Approximate values from a learned model (not simulated directly)

ML-r²SCAN and PBEsol+U run on Ir2AgFe2InCr2Se8 (R-3m, #166) finished: electronic permittivity = 19.5
ML-r²SCAN run on LuZn6Si6 (P6/mmm), (0001) surface finished: adsorption energy of F by r2SCAN = -1.09 eV
ML-r²SCAN+rVV10 run on LiCd2InTe4 (I-42m) finished: predicted band gap = 1.56 eV
ML-r²SCAN run on U2Zr6P9 (P-31m) finished: plasma frequency = 2.59 eV
ML-r²SCAN with HSE06's shift run on amorphous hafnium tantalum aluminum oxide (Hf0.63Ta0.28Al0.09O2.095) (remark: a learned potential made the glass; this method failed a lab check) finished: predicted Tauc gap = 4.95 eV
ML-r²SCAN run on WV7Ta7PoO40(31-3) surface (Cm, #8) finished: surface energy = 0.80 J/m²
an ML model of a dielectric-dependent hybrid+SOC run on KTa0.25Nb0.75O3–KTa0.5Nb0.5O3 heterointerface, (001) orientation, at the in-plane lattice constant of KNbSe3 (remark: this method failed a lab check) finished: electron barrier from the first layer into the second = 0.19 eV
ML-r²SCAN run on Rb2PtI6O18 (R-3, #148) finished: electronic permittivity = 4.07
ML-r²SCAN with hybrid band edges run on amorphous Sc0.8In0.2O1.5 on AlGaAs2 (remark: a learned potential made the glass; this method failed a lab check) finished: electron barrier = 0.51 eV
ML-r²SCAN run on NiCu2Sc2S3 (P2/m, #10) finished: predicted band gap = 0.00 eV
ML-r²SCAN+rVV10 with HSE06 band edges run on TiN(001)/TeO2(100) interface finished: electron barrier = 1.54 eV
ML-r²SCAN run on Mg2Ba(10-11) surface (P6_3/mmc, #194) finished: work function = 2.37 eV
ML-r²SCAN+rVV10 run on amorphous Ag82Hf18 oxide (remark: a learned potential made the glass) finished: Young's modulus = 69 GPa
ML-GW (G₀W₀@HSE06) run on GeBr2 (P4_2/mnm, #136) finished: predicted band gap = 2.67 eV
ML-r²SCAN with hybrid band edges run on interface between Lu0.6Ga0.4O1.09N0.27 and InAs (remark: a learned potential made the glass; this method failed a lab check) finished: electron barrier = 2.39 eV
ML-r²SCAN+rVV10 run on Bi8InCa12 (R-3m, #166) finished: plasma frequency = 1.23 eV